Estimates for ideal, clean interfaces

orthorhombic neodymium scandate (101)/orthorhombic cesium lead bromide (010) by estimated r2SCAN+rVV10 → interface separation energy 1.07 J/m2
orthorhombic Cu3Al (001)/tetragonal CuAu (110) by estimated r2SCAN+rVV10 → interface separation energy 2.86 J/m2
hexagonal molybdenum disulfide (0001)/orthorhombic beryllium silicon nitride (100) by estimated r2SCAN+rVV10 → interface separation energy 0.43 J/m2
interface between CuPd (110) and YB-terminated yttrium diboride (11−21) (aluminium diboride structure) by estimated r2SCAN+rVV10 (remark: this method has passed no lab check, and failed one on pairs that react) → work of interfacial separation per unit area 3.57 J/m2
Re(0001) on Sr-ended SrZrO3(010) (orthorhombic perovskite structure) by estimated r2SCAN+rVV10 (remark: this method failed a lab check: a work of adhesion's change between two substrates) → work of interfacial separation per unit area 0.99 J/m2
tetragonal Cr5B3 (101)/cubic cobalt (100) by estimated r2SCAN+rVV10 → interface separation energy 5.27 J/m2
trigonal Hf2N2S (0001)/orthorhombic calcium sulfate (001) by estimated r2SCAN+rVV10 → interface separation energy 0.63 J/m2
tetragonal Ba2Nb5O9 (001)/tetragonal tungsten disilicide (101) by estimated r2SCAN+rVV10 → interface separation energy 1.61 J/m2
Hf(0001) on YB-ended YB2(11−21) (aluminium diboride structure) by estimated r2SCAN+rVV10 (remark: this method has passed no lab check, and failed one on pairs that react) → work of interfacial separation per unit area 3.67 J/m2
monoclinic HgCdO2 (11-1)/hexagonal lithium niobite (0001) by estimated r2SCAN+rVV10 → interface separation energy 1.13 J/m2
cubic YPd3 (110)/cubic indium phosphide (110) by estimated r2SCAN+rVV10 (remark: this method failed a lab check: work of separation) → interface separation energy 2.47 J/m2
hexagonal titanium (0001)/cubic gallium phosphide (100) by estimated r2SCAN+rVV10 (remark: this method failed a lab check: work of separation) → interface separation energy 3.65 J/m2
orthorhombic IrGe (101)/trigonal tantalum hemicarbide (0001) by estimated r2SCAN+rVV10 → interface separation energy 4.95 J/m2
trigonal silicon ditelluride (0001)/cubic aluminum (110) by estimated r2SCAN+rVV10 → interface separation energy 1 J/m2
R-3m Bi2Te2S(0001) on P63/mmc SrAgP(10-12) by estimated r2SCAN+rVV10 → interface separation energy 0.67 J/m2
interface between CuPd (110) and lithium phosphate (010) (lithiophosphate structure) by estimated r2SCAN+rVV10 (remark: this method failed a lab check: a work of adhesion's change between two substrates) → work of interfacial separation per unit area 0.8 J/m2
interface between tantalum (110) and niobium disilicide (11−21) (C40 structure) by estimated r2SCAN+rVV10 (remark: this method has passed no lab check, and failed one on pairs that react) → work of interfacial separation per unit area 4.43 J/m2
cubic iridium (100)/hexagonal PtSb (10-11) by estimated r2SCAN+rVV10 → interface separation energy 3.26 J/m2
hexagonal Nb2AlC (0001)/monoclinic bismuth disulfide (110) by estimated r2SCAN+rVV10 (remark: this method failed a lab check: work of separation) → interface separation energy 3.83 J/m2
cubic tantalum (100)/rhombohedral boron (01-12) by estimated r2SCAN+rVV10 (remark: this method failed a lab check: work of separation) → interface separation energy 4.39 J/m2
hexagonal niobium gallium carbide (0001)/hexagonal Y5Si3 (0001) by estimated r2SCAN+rVV10 → interface separation energy 3.42 J/m2
interface between thallium (0001) and lithium carbonate (001) (zabuyelite structure) by estimated r2SCAN+rVV10 (remark: this method failed a lab check: a work of adhesion's change between two substrates) → work of interfacial separation per unit area 0.36 J/m2
cubic chromium (110)/orthorhombic Ba2PdF6 (100) by estimated r2SCAN+rVV10 (remark: this method failed a lab check: work of separation) → interface separation energy 1.24 J/m2
tetragonal calcium tungstate (001)/rhombohedral lanthanum aluminate (10-14) by estimated r2SCAN+rVV10 → interface separation energy 1.21 J/m2